Surrogate-model predictions for materials that may not exist.

ML-r2SCAN with HSE06 band edges predicts that Rb on Ba's site in Ba3(PO4)2 (R-3m) (remark: further charges may be stable) has a charge-state transition level (0/−) referenced to the VBM of 1.3 eV.
ML-r2SCAN with HSE06 band edges predicts that the C_Ta defect in LaTaO4 (Pca21, orthorhombic) (remark: further charges may be stable) has a charge-state transition level (0/−) referenced to the VBM of 1.5 eV.
ML-DFT-HSE06 predicts that Cr on Ca's site in CaMg(CO3)2 (R-3) (remark: further charges may be stable) has a charge-state transition level (0/−) referenced to the VBM of 6.0 eV.
ML-DFT-HSE06 gives the V_N defect in Zn2GeSnN4 (I-4, tetragonal) (remark: further charges may be stable) a charge-state transition level (0/−) referenced to the VBM of 2.3 eV.
ML-r2SCAN with HSE06 band edges predicts that the Gd_Zr defect in Ba3ZrSi2O9 (P21/c, monoclinic) (remark: further charges may be stable; 4f levels left out) has a charge-state transition level (0/−) referenced to the VBM of 1.3 eV.
ML-DFT-HSE06 predicts that O on As's site in InAs (P63mc) (remark: further charges may be stable) has a charge-state transition level (0/−) referenced to the VBM of 0.7 eV.
ML-DFT-HSE06 predicts that the Si_Rh defect in ZnRh2Se4 (Fd-3m, cubic) (remark: further charges may be stable) has a charge-state transition level (0/−) referenced to the VBM of 1.2 eV.
ML-DFT-HSE06 predicts that Cl on S's site in Ag3NbSe2S2 (Cmm2) (remark: further charges may be stable) has a charge-state transition level (0/−) referenced to the VBM of 1.8 eV.
ML-DFT-HSE06 gives the V_P defect in ZnSnP2 (I-42d, tetragonal) (remark: further charges may be stable) a charge-state transition level (0/−) referenced to the VBM of 1.0 eV.
ML-r2SCAN with HSE06 band edges gives the C_O defect in Y2W3O12 (Pbcn, orthorhombic) (remark: further charges may be stable) a charge-state transition level (0/−) referenced to the VBM of 4.1 eV.
ML-DFT-HSE06 gives Ba on B's site in Ba2BN2H (Pnma) (remark: further charges may be stable) a charge-state transition level (0/−) referenced to the VBM of 1.9 eV.
ML-DD-RSH-CAM gives P vacancy in In2AsP (R3m) (remark: further charges may be stable) a charge-state transition level (0/−) referenced to the VBM of 0.7 eV.
ML-DFT-HSE06 predicts that the N_S defect in RbCu2VS4 (Ama2, orthorhombic) (remark: further charges may be stable) has a charge-state transition level (0/−) referenced to the VBM of 0.6 eV.
ML-r2SCAN+rVV10 with HSE06 band edges predicts that the Fe_Mg defect in MgCd4Te5 (I-4m2, tetragonal) (remark: further charges may be stable) has a charge-state transition level (0/−) referenced to the VBM of 1.9 eV.
ML-r2SCAN with HSE06 band edges predicts that the Te_Hf defect in Hf3Zr2Ga16Te24 (R-3, rhombohedral) (remark: further charges may be stable) has a charge-state transition level (0/−) referenced to the VBM of 0.6 eV.
ML-r2SCAN with HSE06 band edges gives Se on Y's site in YAl3(BO3)4 (R32) (remark: further charges may be stable) a charge-state transition level (0/−) referenced to the VBM of 3.7 eV.
ML-r2SCAN with HSE06 band edges predicts that interstitial P in FeAsP (P21/c) (remark: further charges may be stable) has a charge-state transition level (0/−) referenced to the VBM of 1.1 eV.
ML-DFT-HSE06 gives the V_Si defect in RaSnSi3O9 (P-6c2, hexagonal) (remark: further charges may be stable) a charge-state transition level (0/−) referenced to the VBM of 2.5 eV.
ML-DFT-HSE06 gives the Sn_Sb defect in half-Heusler YNiSb (remark: further charges may be stable) a charge-state transition level (0/−) referenced to the VBM of 0.0 eV.
ML-DFT-HSE06 gives Li on Ca's site in CaSiN2 (Pbca) (remark: further charges may be stable) a charge-state transition level (0/−) referenced to the VBM of 0.3 eV.
ML-r2SCAN with HSE06 band edges gives the V_Sr defect in Sr3Li6Sn3Te3O22 (P-31c, trigonal) (remark: further charges may be stable) a charge-state transition level (0/−) referenced to the VBM of 1.3 eV.
ML-DFT-HSE06 predicts that the N_O defect in tetragonal double perovskite Sr2GaSbO6 (remark: further charges may be stable) has a charge-state transition level (0/−) referenced to the VBM of 2.2 eV.
ML-r2SCAN with HSE06 band edges gives the V_Y defect in Ca17Y7Np7N30 (P1, triclinic) (remark: further charges may be stable) a charge-state transition level (0/−) referenced to the VBM of 0.6 eV.
ML-DD-RSH-CAM predicts that the N_As defect in MgAs4 (P41212, tetragonal) (remark: further charges may be stable) has a charge-state transition level (0/−) referenced to the VBM of 1.4 eV.